Formula & Space group & Theory & Estimated band gap [eV] \\
\hline
orthorhombic CsRb₃Y₈Cu₄Se₁₆ & Cmcm & ML-DFT-HSE06 & 1.8 \\
Ag4BiSb3Se8O32 & Pnc2 & ML-DFT-HSE06 & 3.1 \\